Rough figures, taken from calculations and perturbed at random

## baddeleyite-type HfO2, Zr substituting for Hf next to a Zr_Hf substitution
approximate HSE06 results
stabilization energy of the pair in Zr_Hf(0) + Zr_Hf(0) → Zr_Hf–Zr_Hf(0): 0.59 eV

## C in Fd-3m, B-on-C substitution as a nearest neighbour of Be substituting for C
approximate HSE06 results
binding energy (positive if they attract) (Fermi level at the valence band's top): 2.09 eV

## SiC, interstitial P [-1], 4H
approximate HSE06 results
migration barrier (within the (0 0 1) plane): 1.07 eV

## α-Al2O3, N on O's site next to Y on Al's site
approximate HSE06 results
remark: N_O–Y_Al(+4) may not be converged; the host may rearrange around N_O–Y_Al(+4); N_O(+4) may not be converged
binding energy (Fermi level at the valence band's top): 0.71 eV

## zinc-blende CdTe, complex of substitutional arsenic on the tellurium sublattice and arsenic at a tellurium site
approximate HSE06 results
remark: a lower state of As_Te–As_Te(+1) may be missing; the host may rearrange around As_Te(+1)
energy gain upon As_Te(0) + As_Te(+1) → As_Te–As_Te(+1): 1.13 eV

## bixbyite In2O3 in Ia-3, Mo on In's site next to interstitial O
approximate HSE06 results
binding energy (positive if they attract) (Mo_In(+1) + O_i(0) + e⁻ → Mo_In–O_i(0)): 2.47 eV

## β-Ga2O3, Al_Ga-Fe_Ga complex
approximate HSE06 results
pair binding energy at total charge -1: 0.2 eV

## monoclinic ZrO2, fluorine in place of one oxygen atom paired with substitutional nitrogen on the oxygen sublattice
approximate HSE06 results
transition level above valence band (0/-1): 5.35 eV

## diamond cubic Si in Fd-3m, complex of Se substituting for Si and interstitial F at nearest-neighbour separation
approximate HSE06 results
binding energy of the neutral pair: 1.27 eV

## hafnon (HfSiO4), vacant O site with a vacancy on the O sublattice as its nearest neighbour
approximate HSE06 results
(+4/+2) level measured from the valence band maximum: 3.62 eV

## hexagonal La2O3, Y occupying one La site and Si at a site normally held by La side by side
approximate HSE06 results
binding energy for E_F pinned at the host's own trapped hole's level: 0.51 eV

## bulk hexagonal BN, B on N's site next to Si on B's site
approximate HSE06 results
fixed-charge binding energy (q = 0): 2.24 eV

## α-quartz SiO2 in P3221, B on Si's site next to interstitial F
approximate HSE06 results
remark: B_Si–F_i can rearrange into a lower defect; F_i can rearrange into a lower defect
energy lowering upon pairing, B_Si(-1) + F_i(0) → B_Si–F_i(-1): 0.96 eV

## Hf0.5Zr0.5O2 in hafnia's polar orthorhombic form, with Hf and Zr in alternate (001) planes, Sr-on-Hf substitution and the N_O substitutional defect side by side
approximate HSE06 results
distance of the -1/-3 level below the conduction band: 2.89 eV

## TiO2 in I41/amd, +1 state of Na interstitial, anatase
approximate HSE06 results
kinetic barrier to long-range diffusion (in all three dimensions): 0.05 eV

## zinc-blende GaP in F-43m, nearest-neighbor pair of Te replacing a P atom and Cd substituting for Ga
approximate HSE06 results
binding energy, neutral complex from neutral partners: 2.4 eV

## zinc-blende SiGe, arsenic at a silicon site next to phosphorus substituting for silicon, an ordered alloy
approximate HSE06 results
remark: As_Si–P_Si can rearrange into a lower defect; P_Si(+1) can rearrange into a lower defect
complex binding energy with E_F at the valence band's top: -0.42 eV

## rhombohedral LaAlO3, interstitial Ta atoms in charge state +5
approximate r2SCAN results
remark: In r2SCAN a form with the displaced host atom further from the guest, or the host further rearranged, lies up to 0.7 eV below the lowest compact form
diffusion barrier (in all three dimensions): 4.32 eV

## Cu in Fm-3m, F atom at an interstitial site, fcc
approximate r2SCAN results
migration barrier (in all three dimensions): 0.19 eV

## bixbyite Y2O3, Mn_int in charge state +3, unpaired electrons: 4
approximate r2SCAN results
remark: r2SCAN's barrier changed by -0.33 eV from the smaller supercell to the larger, so it may not be converged in the cell's size
migration barrier (in all three dimensions): 1.33 eV

## wurtzite AlN, Ca on Al's site next to a vacancy of N
approximate HSE06 results
remark: at or just beyond a band edge in HSE06
ε(-2/-3) measured down from the conduction band edge: -0.39 eV

## Si2N2O in Cmc21, hydrogen migration by the interstitial mechanism, orthorhombic, charge +1
approximate r2SCAN results
migration enthalpy (along [0 0 1]): 2.32 eV

## crystalline InGaZnO4, with Ga and Zn ordered in rows, Li_Zn substitution beside Ga in place of one Zn atom
approximate HSE06 results
transition level above valence band (+1/0): -0.34 eV

## cubic GaAs, N on the As sublattice and a vacancy on the Ga sublattice side by side
approximate HSE06 results
remark: v_Ga can rearrange into a lower defect
binding energy, neutral complex from neutral partners: 0.23 eV

## zinc-blende AlAs, Te_As-V_As pair
approximate HSE06 results
remark: the host may rearrange around Te_As–v_As(-1); Te_As–v_As can rearrange into a lower defect
binding energy of the -1 complex: 1.06 eV

## GeO2, Be(i) with charge +2, rutile
approximate r2SCAN results
kinetic barrier to long-range diffusion (along [0 0 1]): 0.68 eV

## wurtzite GaN, complex of C substituting for N and Li at a site normally held by Ga at nearest-neighbour separation
approximate HSE06 results
remark: C_N–Li_Ga(+3) can rearrange into a lower defect; C_N–Li_Ga can rearrange into a lower defect
charge transition level (+3/+1) below the conduction band minimum: 1.38 eV